Surrogate-model predictions

Compound & Functional & Remark & Ideal work of separation [J m-2] \\
\hline
CuPd(110)/Sr-terminated SrHfO3(010) (orthorhombic perovskite structure) & ML-estimated r2SCAN+rVV10 & this method failed a lab check: a work of adhesion's change between two substrates & 1.14 \\